The numbers that follow are not calculations or measurements: all are machine-learned estimates of what the specified method would give. Some random noise has been added.

Evaluating the binding energy E_b (> 0 is attractive) for neutral pair from neutral constituents for a defect pair of a lithium dopant on a silicon site and an interstitial aluminum atom (Li_Si–Al_i) in zincblende Si0.5Ge0.5 (F-43m, cubic, ordered alloy phase) with ML-predicted DFT-HSE06 gives about 3.01 eV.
Note on the defect in Si (silicon) made by adding an extra Zn atom between lattice sites to a vacancy whose nearest neighbours include one Se (remark: all defects neutral): binding energy of the added interstitial with ML-predicted DFT-HSE06 is 5.0 eV.
For the interstitial detachment energy (cost of moving the added interstitial far from the cluster, all species neutral) for the Ni_i defect bound to the vacancy-dopant cluster NV in diamond-cubic germanium (No. 227), the ML-predicted DFT-HSE06 value is about 3.11 eV.
The ML-predicted DFT-HSE06 attachment energy (one extra neutral interstitial joining a neutral cluster, positive if bound) for the complex formed when a single Zr interstitial joins the vacancy-centred Te4V cluster in Ge is 1.9 eV.
Modelling interstitial Ag next to interstitial Pd in zinc-blende SiGe (F-43m, an ordered alloy) with ML-predicted DFT-HSE06, one finds that the pairing energy for neutral pair from neutral constituents (positive if bound) is 1.08 eV.
